formula  space group  case  theory  result
Er2O2Te  C2/c  -  ML-r2SCAN  electron effective mass m* 1.26 mₑ
BaZnBi$_2$  I4/mmm  -  ML-r2SCAN  plasma energy 3.79 eV
Cu$_8$TiSi$_3$S$_{12}$  P1  neutral S vacancy defect, S-rich limit  ML-r2SCAN  E$_f$ 2.85 eV
PdMgMn(001) slab  P4/nmm  -  ML-r2SCAN  vacuum work function 3.15 eV